Machine-learning estimates, not calculations

Al2O3 [C2/m], -4 state of Cd substituting Al and migrating via a Al vacancy, θ-phase
functional: ML-estimated r2SCAN
hopping barrier for long-range diffusion: 2.4 eV

β-Si3N4, first-neighbour pair formed by one S atom in place of a host N atom and Ge at a site normally held by Si
functional: surrogate HSE06
binding energy with the Fermi level at the valence band's top: 0.13 eV

ZnTe [F-43m], Ge_i with charge +2, zinc-blende
functional: ML-predicted HSE06
migration energy: 0.95 eV

alpha-quartz SiO2 [P3221], Ga-on-Si substitution with the Lu_Si substitutional defect as its nearest neighbour
functional: ML-predicted HSE06
remark: shallow levels aren't counted
-1/-2 level relative to the VBM: 3.62 eV

diamond, N_C-Si_C complex
functional: surrogate HSE06
remark: shallow levels aren't counted
+1/0 level, VBM-referenced: 3.58 eV

zinc-blende AlAs [F-43m], Zr occupying one Al site in the first coordination shell of an interstitial Li atom
functional: ML-estimated HSE06
remark: shallow levels aren't counted
ε(+2/+1) − E_V: 1.37 eV

4H-SiC [P63mc], vanadium (V, which isn't a vacancy) on C's site next to vanadium (V, which isn't a vacancy) on Si's site
functional: ML-DFT-HSE06
remark: shallow levels aren't counted
(0/+1) defect level above the top of the valence band: 1.38 eV

monoclinic HfO2, single W atom replacing Hf and one Be atom in an interstitial position side by side
functional: ML-HSE06
remark: shallow levels aren't counted
+2/+1 ionization level above the VBM: 4.2 eV

rock-salt MgO, vacancy-mediated As_O (V_O partner) [-1]
functional: surrogate HSE06
activation energy for migration: 4.93 eV

rutile SnO2, Si_Sn-N_i pair
functional: ML-predicted HSE06
pair binding energy for a Fermi level at the conduction band's bottom: 0.68 eV

diamond-cubic Ge, complex of interstitial H and one Ni atom in an interstitial position at nearest-neighbour separation
functional: ML-predicted HSE06
Fermi-level-dependent binding energy at mid-gap: 0.43 eV

wurtzite AlN [P63mc], Ge_Al substitution next to a Cl_i interstitial
functional: surrogate HSE06
remark: shallow levels aren't counted
ε(+2/+1) above the valence band maximum: 2.46 eV